Approximate values from a learned model for real and hypothetical materials (not simulated directly)

Calculations on a neutral Zr monovacancy (V(Zr)) in cubic manganese hexafluorozirconate (space group #225) (zirconium chemical potential at its upper limit) with ML-r²SCAN+U yield a formation energy of 15.21 eV.

With ML-DFT-r2SCAN, we obtain for a neutral At monovacancy (V(At)) in orthorhombic NiPdAsAt₂ (space group #36) (astatine chemical potential at its upper limit) a formation energy of 1.22 eV.

With ML-DFT-r2SCAN, we obtain for a neutral N monovacancy (V(N)) in monoclinic La₃Si₂N₃ (space group #10) (nitrogen chemical potential at its upper limit) a formation energy of 2.54 eV.

Calculations on a neutral Si monovacancy (V(Si)) in tetragonal SiNi₂Ge₂ (space group #139) (silicon chemical potential at its upper limit) with ML-DFT-r2SCAN yield a formation energy of 0.81 eV.

With ML-DFT-r2SCAN, we obtain for a neutral C monovacancy (V(C)) in orthorhombic Th₃BC (space group #63) (carbon chemical potential at its upper limit) a formation energy of 1.63 eV.

Calculations on a neutral O monovacancy (V(O)) in orthorhombic strontium monoaluminate (space group #62) (oxygen chemical potential at its upper limit) with ML-DFT-r2SCAN yield a formation energy of 7.07 eV.

Calculations on a neutral Sr vacancy in SrCoIn4 (space group Cmcm) (Sr-rich) with ML-DFT-r2SCAN yield a formation energy of 2.49 eV.

With ML-DFT-r2SCAN, we obtain for a neutral Co monovacancy (V(Co)) in trigonal Pt₂Co₃Si (space group #164) (cobalt chemical potential at its upper limit) a formation energy of 0.67 eV.